Estimated by a model fitted to DFT

We ran ML-predicted r²SCAN+rVV10 on Fd-3m HfW2(100) on I-42m Cu2CdSnS4(001) (remark: this method failed a lab check: work of separation) and found that its separation work is 3.79 J/m².